Every entry in this file is a machine-learned estimate of what the listed functional would return, not a calculated or measured result. Some random noise has been added.

The binding energy (cost of moving the two defects far apart, all species neutral) for the Ga-on-Si substitution immediately neighbouring Ag at an interstitial site in SiGe, ordered as zinc blende (the real alloy is random), according to ML-HSE06, is about 1.4 eV.
We report the ML-HSE06 pairing energy (isolated neutral defects minus neutral pair, positive if bound) for an interstitial Nb atom directly beside Br substituting for Si in SiGe, ordered as zinc blende (the real alloy is random) as 1.68 eV.
We report the ML-HSE06 defect-pair binding energy for one Cl atom in an interstitial position and the Pd_i defect in adjacent positions in the germanium lattice (remark: all defects neutral) as about 0.36 eV.
Within ML-HSE06, the binding energy for As occupying one Ge site next to Ba substituting for Ge in SiGe (remark: all defects neutral) comes to 1.5 eV.
With ML-HSE06, the trap binding energy (last interstitial only, all species neutral, positive if trapped) for silicon containing the Zn interstitial attached to a vacancy decorated with one P on adjacent substitutional sites is 5.29 eV.
Within ML-HSE06, the neutral-pair binding energy for Nb occupying one Ge site next to Ta on the Si sublattice in SiGe comes to 2.00 eV.
For a defect pair in Ge (Fd-3m) with an extra Ru atom between lattice sites next to the Se_Ge substitutional defect, the binding energy (cost of moving the two defects far apart, all species neutral) at the ML-HSE06 level of theory is about 1.3 eV.
For germanium containing one Ni atom in an interstitial position attached to the vacancy-dopant cluster Sn4V, the trapping energy (energy released when the neutral cluster binds one more neutral interstitial) expected from ML-HSE06 is 1.6 eV.
For a system consisting of the nearest-neighbour pair of one Zr atom in place of a host Ge atom and an extra Mn atom between lattice sites in germanium, the ML-HSE06 neutral-pair binding energy is 2.33 eV.
Evaluating the incremental binding energy (separate cluster and interstitial minus the combined complex, all neutral) for the defect in Ge (Fd-3m) made by adding a single vanadium interstitial to a vacant site bordered by three Sb in substitutional positions with ML-HSE06 gives 1.9 eV.
For the Pt-on-Ge substitution in the first coordination shell of Mo at an interstitial site in germanium, ML-HSE06 gives the neutral-pair binding energy (positive when the pair is more stable than its separate neutral parts) as about 1.7 eV.
The entry for Ca at a site normally held by Ge as a nearest neighbour of the Na interstitial in germanium records the ML-HSE06 binding energy (separated minus paired, all defects neutral) as 2.0 eV.
Applied to a complex of one vacancy and three Be and one C on adjoining lattice sites in germanium, ML-HSE06 gives the vacancy-dopant cluster binding energy (amount by which the neutral cluster lies below all its isolated neutral parts) as 2.0 eV.
We report the ML-HSE06 interstitial detachment energy (cost of moving the added interstitial far from the cluster, all species neutral) for the complex formed when a single Au interstitial joins a cluster of two S substituted next to a vacancy in Si as 3.9 eV.
The ML-HSE06 functional places the interstitial detachment energy (cost of moving the added interstitial far from the cluster, all species neutral) for N at an interstitial site held at a vacancy decorated with four Al on adjacent substitutional sites in Si at 5.30 eV.
Density functional theory with ML-HSE06 puts the pair stabilization energy (energy saved by combining two neutral defects into a neutral complex) for an interstitial Al atom in the first coordination shell of H at an interstitial site in Ge (Fd-3m) at about 1.8 eV.
The ML-HSE06 data give the trap binding energy (last interstitial only, all species neutral, positive if trapped) for a vacant site bordered by three Ge in substitutional positions in Si after capturing an extra Cr atom between lattice sites as 2.90 eV.
